Predictions of a model fitted to DFT for real and hypothetical materials (not simulated directly):

- film of tellurium trioxide (112̄0) [R3̄c] on GeAsSe (001) [Pnna]: ML-r²SCAN+rVV10 (remark: this method failed a lab check) W_sep 0.92 J/m^2